Machine-learning estimates, not calculations

cubic Ag (111)/monoclinic Lu2WO6 (100) junction
functional: ML-estimated r²SCAN+rVV10
remark: this method failed a lab check: work of separation
work of separation: 0.8 J/m²

CoAl (110) deposited on olivine-type BeAl2O4 (101)
functional: ML-estimated r²SCAN+rVV10
remark: this method failed a lab check: a work of adhesion's change between two substrates
work of separation: 1.4 J/m²

Fe (110) deposited on ZrO2 (111) (baddeleyite type)
functional: ML-estimated r²SCAN+rVV10
remark: this method failed a lab check: a work of adhesion's change between two substrates
work of separation: 1.5 J/m²

cubic VH2 (110)/tetragonal V3B2 (201) junction
functional: ML-estimated r²SCAN+rVV10
work of separation: 4.3 J/m²

cubic Pb (111)/hexagonal Zr (10-11) junction
functional: ML-estimated r²SCAN+rVV10
work of separation: 2.3 J/m²

monoclinic Ni5Ge3 (100)/cubic Cr (100) junction
functional: ML-estimated r²SCAN+rVV10
work of separation: 3.9 J/m²

Ca(111) on W-ended W2B(001) (CuAl2 structure)
functional: ML-estimated r²SCAN+rVV10
remark: this method has passed no lab check, and failed one on pairs that react
work of separation: 2.4 J/m²

Al(001) on TiO2(001) (brookite structure)
functional: ML-estimated r²SCAN+rVV10
remark: this method failed a lab check: a work of adhesion's change between two substrates
work of separation: 1.3 J/m²

tetragonal TiH2 (101)/tetragonal Ni2B (110) junction
functional: ML-estimated r²SCAN+rVV10
work of separation: 3.2 J/m²

tetragonal YB4 (100)/hexagonal WB2 (0001) junction
functional: ML-estimated r²SCAN+rVV10
work of separation: 3.2 J/m²

cubic ErAuSn (110)/cubic Mg2Si (110) junction
functional: ML-estimated r²SCAN+rVV10
work of separation: 2.2 J/m²

cubic IrSb3 (110)/cubic RuTe2 (110) junction
functional: ML-estimated r²SCAN+rVV10
work of separation: 1.6 J/m²

cubic Cu3NbS4 (100)/cubic SrO (100) junction
functional: ML-estimated r²SCAN+rVV10
work of separation: 0.9 J/m²

Ta (110) deposited on FeB-type TiSi (210)
functional: ML-estimated r²SCAN+rVV10
remark: this method has passed no lab check, and failed one on pairs that react
work of separation: 4 J/m²

cubic Pt (111)/tetragonal Ta5Ge3 (101) junction
functional: ML-estimated r²SCAN+rVV10
work of separation: 5.3 J/m²

hexagonal Nb3Se4 (10-10)/hexagonal Zr5Al3C (10-10) junction
functional: ML-estimated r²SCAN+rVV10
work of separation: 1.7 J/m²